Estimates for ideal, clean interfaces

TaMoN(001) [P4/nmm] deposited on HgIn(10-14) [R-3m]; ML-predicted r2SCAN+rVV10; work of separation 1.31 J/m²
NbAs(101) [I41md] deposited on Pd(100) [Fm-3m]; ML-predicted r2SCAN+rVV10; work of separation 3.72 J/m²
Mg(0001)–ilmenite-structured ZnTiO3(0001) interface; ML-predicted r2SCAN+rVV10 (remark: this method failed a lab check: a work of adhesion's change between two substrates); work of separation 1.37 J/m²
Zn(10-10) [P63/mmc] deposited on Sr2TiO4(001) [I4/mmm]; ML-predicted r2SCAN+rVV10 (remark: this method failed a lab check: work of separation); work of separation 0.77 J/m²
Ni(100) [Fm-3m] deposited on ScN(100) [Fm-3m]; ML-predicted r2SCAN+rVV10 (remark: this method failed a lab check: work of separation); work of separation 1.9 J/m²
P6/mmm YCu5(10-10) on P63/m AcCl3(10-10); ML-predicted r2SCAN+rVV10 (remark: this method failed a lab check: work of separation); work of separation 0.61 J/m²
TiO2(100) [P42/mnm] deposited on CuAlS2(101) [I-42d]; ML-predicted r2SCAN+rVV10; work of separation 0.8 J/m²
I4/mmm ZrAl3(001) on P-43m Cu3TaSe4(100); ML-predicted r2SCAN+rVV10 (remark: this method failed a lab check: work of separation); work of separation 1.31 J/m²
HfSi2(010) [Cmcm] deposited on Ni2Si(001) [Pnma]; ML-predicted r2SCAN+rVV10; work of separation 4.32 J/m²
CoSn2(110) [I4/mcm] deposited on PbCl2(001) [Pnma]; ML-predicted r2SCAN+rVV10 (remark: this method failed a lab check: work of separation); work of separation 0.39 J/m²
LuIr2(110) [Fd-3m] deposited on FeGa3(101) [P42/mnm]; ML-predicted r2SCAN+rVV10 (remark: this method failed a lab check: work of separation); work of separation 3.88 J/m²
Ni(111) on MgCO3(10−14) (calcite structure); ML-predicted r2SCAN+rVV10 (remark: this method failed a lab check: a work of adhesion's change between two substrates); work of separation 0.66 J/m²
Pnma Cd2GeAs4(001) on P21/c La2SiO5(100); ML-predicted r2SCAN+rVV10; work of separation 0.55 J/m²
ScNi2(111) [Fd-3m] deposited on LaSF(001) [P4/nmm]; ML-predicted r2SCAN+rVV10 (remark: this method failed a lab check: work of separation); work of separation 1.77 J/m²
ZrW2(110) [Fd-3m] deposited on Zn(10-10) [P63/mmc]; ML-predicted r2SCAN+rVV10; work of separation 3.53 J/m²
Ni3B(010) [Pnma] deposited on NaNO3(0001) [R-3c]; ML-predicted r2SCAN+rVV10 (remark: this method failed a lab check: work of separation); work of separation 0.87 J/m²